# Output of a DFT surrogate for materials that may not exist (not simulated directly)

We ran ML-r2SCAN meta-GGA on Li₃Te₂ in P4mm, No. 99 and found that its absorption of a small sphere in water (700 to 1350 nm) is 15.1 μm²/μm³. When La₂Co₁₅Ga₂ in R-3m, No. 166 is calculated with ML-r2SCAN meta-GGA, the absorption of a small sphere in water (700 to 1350 nm) is 4.21 μm²/μm³.